The following values are all machine-learning estimates of the named functional's results, rather than calculations or measurements. Some random noise has been added.

Here the capture energy (drop in energy on adding one neutral interstitial to the neutral cluster) for Ge (Fd-3m) containing H at an interstitial site attached to the vacancy-dopant cluster Se2V is given by ML-estimated HSE06 as about 2.0 eV.
Question: For the nearest-neighbour configuration of Sb substituting for S and Br occupying one S site in monolayer MoS2 (remark: all defects neutral), what is the pair binding energy in ML-estimated HSE06? Answer: 1.48 eV.
ML-estimated HSE06 | the O vacancy in rutile GeO2 after capturing an extra H atom between lattice sites | pair dissociation energy (energy needed to split the neutral pair into isolated neutral defects) | 1.9 eV
ML-estimated HSE06 puts the defect-pair binding energy for a single S atom replacing Se adjacent to an extra Cr atom on the monolayer in monolayer WSe2 (remark: all defects neutral) at 0.5 eV.
Checked the ML-estimated HSE06 pair dissociation energy (energy needed to split the neutral pair into isolated neutral defects) for Cr at an interstitial site with one Si atom in place of a host O atom as its nearest neighbour in Hf0.5Zr0.5O2 in hafnia's polar orthorhombic form, with Hf and Zr in alternate (001) planes and got 2.82 eV.
The value we adopt for the ML-estimated r2SCAN work of adhesion (energy per area to part the interface into relaxed surfaces, leaving the impurity where the energy is lower) of ilmenite-type MgTiO3(10-14) coated with Nb(110), with a sheet density of 1.1e15 C atoms per cm² at the boundary (remark: not checked against measurements) is 0.2 J/m².
ML-estimated r2SCAN+rVV10 relaxed separation work for Mg(0001) bonded to CrB-type YSi(010) with 13.2 atoms/nm² of C in between (remark: this method has passed no lab check, and failed one on pairs that react): 1.3 J/m².
The table lists the ML-estimated r2SCAN work of separation (relaxed, with the impurity staying on whichever surface gives the lower energy) for the La(001)/B-ended aluminium diboride-type TiB2(0001) interface after the addition of 1.1e15 atoms/cm² of Mn (remark: not checked against measurements) as 3.33 J/m².
Note that the ML-estimated HSE06 neutral-pair binding energy for Au on the Al sublattice with one P atom in place of a host As atom as its nearest neighbour in zinc-blende AlAs is 0.3 eV.
